Estimated by a model fitted to DFT

monoclinic HfO2, Li-on-Hf substitution as a nearest neighbour of Sc at a site normally held by Hf
functional: ML-estimated HSE06
binding energy (positive if they attract) (Li_Hf(+1) + Sc_Hf(0) → Li_Hf–Sc_Hf(+1)): 0.77 eV

4H-SiC (P63mc), nearest-neighbour pair of As at a site normally held by C and one Fe atom in an interstitial position
functional: ML-predicted HSE06
remark: shallow levels aren't counted
transition level above valence band (+2/+1): 1.53 eV